{"formula": "(101) Sc2Ta2CuTeO12 surface", "sg": "No. 4", "xc": "ML-DFT-r2SCAN", "surface energy σ [J m⁻²]": 1.13}
{"formula": "(001) CuSn5S8 surface", "sg": "No. 12", "xc": "ML-DFT-r2SCAN", "surface energy σ [J m⁻²]": 0.14}
{"formula": "PtSc7W12O48", "sg": "P1", "case": "(110) surface", "xc": "ML-DFT-r2SCAN", "surface energy σ [J m⁻²]": 0.57}
{"formula": "BaTiCl6", "sg": "R-3m", "case": "(11-20) surface", "xc": "ML-DFT-r2SCAN", "surface energy σ [J m⁻²]": 0.10}
{"formula": "(151) HfZr2Fe surface", "sg": "No. 63", "xc": "ML-DFT-r2SCAN", "surface energy σ [J m⁻²]": 1.78}
{"formula": "(101) Hf3ZnAs surface", "sg": "No. 74", "xc": "ML-DFT-r2SCAN", "surface energy σ [J m⁻²]": 1.69}
{"formula": "(101) La4ZrN4 surface", "sg": "No. 12", "xc": "ML-DFT-r2SCAN", "surface energy σ [J m⁻²]": 0.79}
{"formula": "(021) GdCoAl5 surface", "sg": "No. 63", "xc": "ML-DFT-r2SCAN", "surface energy σ [J m⁻²]": 1.55}
{"formula": "(010) YMnSi2 surface", "sg": "No. 63", "xc": "ML-DFT-r2SCAN", "surface energy σ [J m⁻²]": 1.47}
{"formula": "Ba4Au2O7", "sg": "Cmmm", "case": "(311) surface", "xc": "ML-r2SCAN+rVV10", "surface energy σ [J m⁻²]": 0.93}
{"formula": "(31-1) La4AuAsTe2 surface", "sg": "No. 10", "xc": "ML-r2SCAN+rVV10", "surface energy σ [J m⁻²]": 0.73}
{"formula": "(0001) Ta3V3MoSe14 surface", "sg": "No. 146", "xc": "ML-r2SCAN+D4", "surface energy σ [J m⁻²]": 0.12}